Surrogate-model predictions for materials that may not exist:

ML-r2SCAN+rVV10 run on ZnAl2SnN4 [I-4, #82], temperature: 300 finished: average lattice thermal conductivity κ_L at 300 K without isotope scattering (Boltzmann transport equation, r2SCAN) = 59 W/mK
ML-r2SCAN+rVV10 run on Er3Cu3Sb4 [I-43d, #220], T/K = 300 finished: phonon thermal conductivity of the isotopically pure crystal = 2.30 W/mK
ML-r²SCAN run on Cu2TcF6 [P-31m], at 300 K finished: phonon thermal conductivity of the isotopically pure crystal = 1.82 W/mK
ML-r²SCAN run on BeAl2SiO6 [P42/nmc], temperature: 300 finished: average lattice thermal conductivity κ_L at 300 K without isotope scattering (Boltzmann transport equation, r2SCAN) = 37 W/mK